Machine-learning estimates, not calculations

a cubic KCl(100)/zircon-type TbVO4(110) junction was studied in ML-predicted r2SCAN+rVV10, where its work of separation equals 0.4 J/m². Within ML-predicted r2SCAN+rVV10, Pm-3m Ni3Ge(100) on Fd-3m YPt2(110) is found to have a work of separation of 3.7 J/m². Within ML-predicted r2SCAN+rVV10, a fcc Cu(110)/Ruddlesden-Popper Ca3Ti2O7(100) junction (remark: this method failed a lab check: work of separation) is found to have a work of separation of 1.1 J/m². Within ML-predicted r2SCAN+rVV10, the interface between Cu(001) and ThO2(110) (remark: this method failed a lab check: a work of adhesion's change between two substrates) is found to have a work of separation of 1 J/m². Within ML-predicted r2SCAN+rVV10, I4/mcm Zr2Ni(101) on I41/amd TiO2(101) (remark: this method failed a lab check: work of separation) is found to have a work of separation of 2.6 J/m². a tetragonal NbTe4(100)/fcc Al(110) junction was studied in ML-predicted r2SCAN+rVV10, where its work of separation equals 0.8 J/m². a β′-TaRu(101)/orthorhombic Pd3S(111) junction was studied in ML-predicted r2SCAN+rVV10, where its work of separation equals 4 J/m². Within ML-predicted r2SCAN+rVV10, a tetragonal MoSi2(101)/TiSi2(021) (Cmcm) junction is found to have a work of separation of 2.8 J/m². Within ML-predicted r2SCAN+rVV10, F-43m NbFeSb(110) on F-43m InP(110) is found to have a work of separation of 2.5 J/m². Within ML-predicted r2SCAN+rVV10, a bcc Nb(110)/cubic SrHg(100) junction is found to have a work of separation of 2.2 J/m². the interface between NiAl(110) and B-ended ScB2(11−21) was studied in ML-predicted r2SCAN+rVV10 (remark: this method has passed no lab check, and failed one on pairs that react), where its work of separation equals 3.5 J/m². the interface between Ag(111) and B-ended MgB2(10−14) was studied in ML-predicted r2SCAN+rVV10 (remark: this method has passed no lab check, and failed one on pairs that react), where its work of separation equals 1.8 J/m².